MoCaO4 in I41/a, substitutional La on the Ca site, in the growth regime where the defect forms most readily
functional: ML-r2SCAN with HSE06 band edges
remark: further charges may be stable
E_form at the VBM (q = +1): -3.56 eV

SnAg2BaSeS3 in P1, substitutional Cl on the Se site, in the growth regime where the defect forms most readily
functional: ML-r2SCAN+rVV10 with HSE06 band edges
remark: further charges may be stable
E_form at the VBM (q = +1): 1.21 eV

VScO4 in I41/a, substitutional Mo on the vanadium site, in the growth regime where the defect forms most readily
functional: ML-r2SCAN with HSE06 band edges
remark: further charges may be stable
E_form at the VBM (q = +1): -3.00 eV

AgB3As2Se2 in P-4m2, Se-on-As antisite defect, in the growth regime where the defect forms most readily
functional: ML-r2SCAN+rVV10 with HSE06 band edges
remark: further charges may be stable
E_form at the VBM (q = +1): 0.59 eV

Al2Ca3O6 in R-3c, Ca self-interstitial, in the growth regime where the defect forms most readily
functional: ML-r2SCAN with HSE06 band edges
remark: further charges may be stable
E_form at the VBM (q = +1): 0.61 eV

GaCuSeS in I212121, H interstitial, in the growth regime where the defect forms most readily
functional: ML-r2SCAN with HSE06 band edges
remark: further charges may be stable
E_form at the VBM (q = +1): 1.01 eV

Ba2CaBN3 in P4/mmm, Y on Ca's site, in the growth that favours it most
functional: ML-r2SCAN with HSE06 band edges
remark: further charges may be stable
E_form at the VBM (q = +1): -0.92 eV

SnCd2SiP4 in I-4, substitutional Sb on the Sn site, in the growth regime where the defect forms most readily
functional: ML-r2SCAN with HSE06 band edges
remark: further charges may be stable
E_form at the VBM (q = +1): 0.02 eV